# Output of a DFT surrogate for known or invented materials

Ac<sub>4</sub>Sn<sub>2</sub>N [I4/mmm] was studied in ML-DFT (r2SCAN), where its shear modulus equals 27.3 GPa.

The (121) surface of ZrSn [Pnma] was studied in ML-DFT (r2SCAN), where its electron work function equals 4.13 eV.

Sc2Pd2In [P4/mbm] was studied in ML-DFT (r2SCAN), where its predicted energy gap equals 0.00 eV.

Within ML-r²SCAN+rVV10 with HSE06 band edges, Fm-3m Ca(110) on Pnma Ca2Si(100) (remark: this method failed a lab check) is found to have an electron injection barrier of 0.06 eV.

Within ML-DFT (PBEsol), Sr<sub>2</sub>Fe<sub>5</sub>Pt [R-3m] is found to have an electron-phonon resistivity at 300 K of 42.3 μΩ·cm.

BaSrCaMgBi<sub>4</sub> [I4mm] was studied in ML-r²SCAN+rVV10, where its formation energy from the elements equals -0.87 eV atom⁻¹.

Within ML-SCAN, CaYSn<sub>2</sub>SiP<sub>3</sub>S<sub>12</sub> [P1] is found to have a predicted energy gap of 2.43 eV.

Within ML-r²SCAN+rVV10, averaged at 300 K, Pb<sub>6</sub>CuTi<sub>5</sub>O<sub>17</sub> [P4mm] is found to have a direction-averaged hole mass of 1.36 m_e.